Estimates, from a fitted model

# ML-estimated C11 [GPa]; ML-estimated Young's modulus [GPa]; ML-estimated hardness [HV]; ML-estimated shear modulus [GPa]
LaSr3B3O9 = 120, 98, 594, 38.6
NbCo = 320, 230, 1161, 81
Hf2Si4B = 280, 258, 1085, 107
PrMn4In8 = 120, 97, 330, 38.4
dolomite-type SrMg(CO3)2 = 190, 104, 385, 40.8
Na2S0.4Se0.6 = 47, 40.5, 83, 16.7
Mo0.7V0.3 = 410, 266, 437, 100
I-4 Cd0.98Al2Zn0.02S4 = 64, 60, 291, 23.2
MoZn2 = 250, 208, 482, 80
ordered Ga0.5Al0.5 = 100, 77, 254, 29.2
Ca3Fe2O6 = 190, 148, 609, 56
Mg0.99Mn0.01O2H2 = 160, 88, 385, 36.9
Nb0.8Mo0.2 = 270, 120, 238, 44.6
BaAgN = 100, 64, 239, 24.2
Tl3AsO3 = 42, 23.1, 107, 8.8
Ta23Se6 = 260, 170, 551, 63